| Crystal | Space group | Case | Method | Remark | Result |
|---|---|---|---|---|---|
| γ-CaCl$_2$·4H$_2$O | - | - | ML-r2SCAN+rVV10 | - | bulk elastic modulus 27 GPa |
| ScAgGe$_2$ (scandium silver germanide) | P4/mmm | (111) slab | ML-r2SCAN meta-GGA | - | E$_{surf}$ 0.7 J/m² |
| InCe$_3$C$_5$ (indium cerium carbide) | Cmcm | (043) slab | ML-r2SCAN meta-GGA | - | E$_{surf}$ 1.0 J/m² |
| Ba$_4$H$_8$Cl$_2$GeO$_2$ | C2/c | - | ML-r2SCAN and r2SCAN+rVV10 | - | static k value 10 |
| non-crystalline Sb–Te–S (11 at.% Sb, 69 at.% Te and 20 at.% S) | - | - | ML-r2SCAN+rVV10 | a learned potential made the glass | Young's modulus (Y) 19 GPa |
| NaLaIn2Br6 | R3, rhombohedral | - | ML-r2SCAN and r2SCAN+rVV10 | - | static k value 12 |
| CaSnBi intermetallic | Cmcm | (023) slab | ML-r2SCAN meta-GGA | - | WF 3.8 eV |
| fcc Cu | - | Mn at infinite dilution | ML-r2SCAN meta-GGA | - | enthalpy of solution from the pure element 0.2 eV |
| non-crystalline Sn$_{0.69}$Si$_{0.2}$In$_{0.11}$O$_x$ | - | - | ML-r2SCAN+rVV10 | a learned potential made the glass | ρ 5.8 g cm⁻³ |
| AgGaGeO$_4$ | P$\bar{1}$ | - | ML-r2SCAN meta-GGA | - | effective mass of holes 6 m_e |
| copper containing dissolved gold at 700 kelvin | - | - | ML-r2SCAN meta-GGA | - | ΔG$_{seg}$ (bulk → GB) -0.3 eV |
| AuIn$_2$(111)/monolayer Bi$_2$Te$_3$ contact | - | - | ML-r2SCAN+rVV10 with HSE06 band edges | this method failed a lab check | φ$_{Bn}$ -0.7 eV |